Approximate values from a learned model for real and hypothetical materials (not calculations)

[ML-r2SCAN shifted to the HSE06 gap] AgLiSc₂Te₄ (P2/m, No. 10): refractive-index anisotropy at 589 nm = 0.42